| Compound | Symmetry | Case | Theory | Remark | Result |
|---|---|---|---|---|---|
| Ra3La4O9 | R3 | - | ML-DFT-r2SCAN | - | absolute value of the hydrostatic piezoelectric charge coefficient 3.3 pC/N |
| Y8Hf4ScMn3S16 | P4/mmm | - | ML-DFT-r2SCAN | - | reflectance at 650 nm 45 % |
| ScTi3Pd12 | P4/mmm | - | ML-DFT-r2SCAN | - | DOS(E_F) 0.21 per eV per atom |
| Cs2LaNpTe4 | P-3m1 | - | ML-r2SCAN+rVV10 shifted to the HSE06 gap | - | α_direct at λ = 589 nm 4 per μm |
| K7SrAl8O15N | P-1 | - | ML-DFT-r2SCAN | - | κ_min 1.3 W/m·K |
| CoRh4Pd5 | Pmmm | - | ML-DFT-r2SCAN | - | maximum integrated spin magnetization within an atomic sphere 2.4 μB |
| CsHgAs | P63/mmc | - | ML-r2SCAN+rVV10 | - | interband ε_2 at 0.5 eV 8 |
| Lu2ZnS4 | Pnma | neutral S vacancy | ML-r2SCAN+rVV10 | - | change in net magnetic moment per vacancy 0.00 μB |
| ZrCrO5 | C2/c | - | ML-DFT-r2SCAN | - | n-type DOS effective mass 3 m₀ |
| GaOF | Pmmn | - | ML-r2SCAN+rVV10 | - | estimated change in band gap per unit volumetric strain -4.6 eV |
| BaThTeO6 | P-31c | - | ML-DFT-r2SCAN | - | Froehlich coupling parameter of the electron polaron 3.1 |
| La3Ag2Pd | P4/mmm | - | ML-DFT-r2SCAN | - | interband ε_2 at 2 eV 13 |
| RbCdBP2O8 | P-1 | calculated at 300 K | ML-DFT-r2SCAN | - | lattice thermal conductivity at a crystallite size of 100 nm 1.1 W/m·K |
| Y3Nb2Ru4AuI3 | Amm2 | - | ML-DFT-r2SCAN | - | interband ε_2 at 1.25 eV 13 |
| MnIn2O4 | Fd-3m | - | ML-DFT-r2SCAN | - | ΔE to next CB (same spin) 2.6 eV |
| Hf3MgAl2B9C2 | C2/m | - | ML-DFT-r2SCAN | - | DOS(E_F) 0.15 per eV per atom |
| LiNb(BO3)2 | R-3 | - | ML-DFT-r2SCAN | - | transverse speed of sound 3.8 km s⁻¹ |
| Sc35Pd10Se28S2 | I4/mmm | - | ML-DFT-r2SCAN | - | interband ε_2 at 0.5 eV 56 |
| Sc5Ag | Cm | - | ML-DFT-r2SCAN | - | interband ε_2 at 0.5 eV 52 |
| CuSnS2 | P2/m | - | ML-r2SCAN+rVV10 | - | N(E_F) including spin-orbit coupling 0.29 per eV per atom |
| Sc2CuGe2 | P4/mbm | - | ML-DFT-r2SCAN | - | ratio of absorption cross-section to particle volume for a small sphere suspended in water at wavelengths of 400 to 700 nm 13 μm²/μm³ |
| Ca3GaP3 | Cmce | - | ML-DFT-r2SCAN | - | h⁺ polaron binding energy 40 meV |
| Si2BSb | Amm2 | - | ML-DFT-r2SCAN | - | interband ε_2 at 1 eV 1.8 |
| Sc2AlGa8Si2Mo2 | P4/mmm | - | ML-DFT-r2SCAN | - | reflectance at 450 nm 54 % |
| Sc2In3Ga10Fe3 | P-6m2 | - | ML-DFT-r2SCAN | - | N(E_F) including spin-orbit coupling 0.39 per eV per atom |
| SrPt6Sn2 | P4/mmm | - | ML-DFT-r2SCAN | - | SOC-corrected cohesive energy 4.8 eV/atom |
| AgV2S4 | Imm2 | - | ML-DFT-r2SCAN | - | characteristic Debye temperature Θ 305 K |
| AgCu2IO6 | R3 | - | ML-r2SCAN+U | - | m_h* (ab plane) 5 m₀ |
| silver aluminium sulfide(102) | I-42d | from the bulk band edges | ML-DFT-HSE06 | - | CBM depth below vacuum 3.8 eV |
| C12H8CdP2O4S | P-421m | - | ML-r2SCAN+rVV10 | - | electron effective mass in the ab plane 4 m₀ |
| Al4SiO8 | C2/m | point defect Sn_Si | ML-r2SCAN with HSE06 band edges | further charges may be stable | trap depth E_c − E_t (0/-) 1.4 eV |
| KPaP2 | R-3m | - | ML-DFT-r2SCAN | - | c-axis electron effective mass 7 m₀ |